Surrogate-model predictions

| Compound | Theory | Remark | Work of separation [J/m²] |
|---|---|---|---|
| tetragonal Y₂BiO₂ (103)/monoclinic ZrS₃ (001) junction | ML-estimated r2SCAN+rVV10 | this method failed a lab check: work of separation | 0.6 |
| L12 HfIr₃ (111)/tetragonal MnIr (112) junction | ML-estimated r2SCAN+rVV10 | - | 4.6 |
| orthorhombic ZrPtGe (001)/orthorhombic RbO (011) junction | ML-estimated r2SCAN+rVV10 | this method failed a lab check: work of separation | 0.6 |
| orthorhombic Ta₃S₂ (010)/L12 NbRh₃ (110) junction | ML-estimated r2SCAN+rVV10 | - | 1.9 |
| AgMg (110) deposited on V-ended VB₂ (0001) | ML-estimated r2SCAN+rVV10 | this method has passed no lab check, and failed one on pairs that react | 3.2 |
| Fm-3m Au(110) on P63/mcm Ti5Si3(10-10) | ML-estimated r2SCAN+rVV10 | - | 3.7 |
| Pm-3m RuAl(100) on P42/mnm MgTa2O6(100) | ML-estimated r2SCAN+rVV10 | this method failed a lab check: work of separation | 1.7 |
| fcc Pd (111)/orthorhombic SrSi₆N₈ (010) junction | ML-estimated r2SCAN+rVV10 | this method failed a lab check: work of separation | 2.7 |
| pyrite-type PdSb₂ (110)/hexagonal TaB₂ (101̄2) junction | ML-estimated r2SCAN+rVV10 | - | 2.7 |
| I-4 Zr3Te(101) on Fm-3m Pd(110) | ML-estimated r2SCAN+rVV10 | - | 4.4 |
| orthorhombic Na₂PtO₂ (010)/cubic ZrO₂ (111) junction | ML-estimated r2SCAN+rVV10 | - | 1.1 |
| hexagonal SrIn₂P₂ (0001)/hexagonal InN (0001)A junction | ML-estimated r2SCAN+rVV10 | - | 2.2 |
| SiO₂ (001) [P4₁2₁2]/monoclinic TaON (100) junction | ML-estimated r2SCAN+rVV10 | - | 3 |
| NiAl(110) on ZrC(110) (rock salt structure) | ML-estimated r2SCAN+rVV10 | this method has passed no lab check, and failed one on pairs that react | 3.5 |
| cubic VH₂ (110)/tetragonal Nb₄N₅ (100) junction | ML-estimated r2SCAN+rVV10 | - | 2.3 |
| WC-type MoP (101̄1)/cubic ErNiSb (110) junction | ML-estimated r2SCAN+rVV10 | this method failed a lab check: work of separation | 2.8 |
| monoclinic Ni₃Sn₄ (100)/FeB-type ZrGe (110) junction | ML-estimated r2SCAN+rVV10 | - | 2.4 |
| Cr (110) deposited on MoB₂ (101̄4) | ML-estimated r2SCAN+rVV10 | this method has passed no lab check, and failed one on pairs that react | 4.4 |
| fcc Al (100)/kagome CoSn (0001) junction | ML-estimated r2SCAN+rVV10 | - | 3.6 |
| cubic MgAu (111)/cubic TaIr₃ (110) junction | ML-estimated r2SCAN+rVV10 | - | 3.8 |
| I4/mcm Co2B(101) on Fm-3m ZrN(100) | ML-estimated r2SCAN+rVV10 | - | 3.2 |
| Pm-3m ZrRu(110) on F-43m SiGe(110) | ML-estimated r2SCAN+rVV10 | this method failed a lab check: work of separation | 3.6 |
| hexagonal Ti₅Si₃ (101̄0)/fcc Pb (111) junction | ML-estimated r2SCAN+rVV10 | - | 2.3 |
| hexagonal SrPd₅ (101̄0)/orthorhombic PdGe (111) junction | ML-estimated r2SCAN+rVV10 | - | 3.5 |
| cubic Ir₃Ge₇ (100)/cubic CoSi (100) junction | ML-estimated r2SCAN+rVV10 | - | 2.6 |
| Mg(0001) on ZrO2(001) (baddeleyite structure) | ML-estimated r2SCAN+rVV10 | this method failed a lab check: a work of adhesion's change between two substrates | 1 |
| P4/mmm NbIr(100) on P63/mmc Dy(10-11) | ML-estimated r2SCAN+rVV10 | - | 4 |
| hexagonal Ti (0001)/B2 YAg (110) junction | ML-estimated r2SCAN+rVV10 | - | 2.9 |
| Pm-3n Nb3Ge(111) on P63/mmc Ho(10-11) | ML-estimated r2SCAN+rVV10 | - | 3.2 |
| WC-type MoP (0001)/rhombohedral MgTiO₃ (0001) junction | ML-estimated r2SCAN+rVV10 | this method failed a lab check: work of separation | 1.5 |
| monoclinic NbAs₂ (201̄)/double perovskite Ca₃WO₆ (101̄) junction | ML-estimated r2SCAN+rVV10 | this method failed a lab check: work of separation | 1.1 |
| Fm-3m DyH2(110) on Pm-3n Cr3Si(110) | ML-estimated r2SCAN+rVV10 | - | 3.1 |